# Neural-network predictions for materials that may not exist

Task: estimate the ML model of a dielectric-dependent hybrid with spin–orbit coupling result for the β-Al1.25In0.25Ga0.5O3/β-Al0.75Ga1.25O3 heterojunction grown on β-Al0.5Ga1.5O3(001) (remark: this method failed a lab check).
Answer: conduction band offset (second layer relative to the first layer) 0.00 eV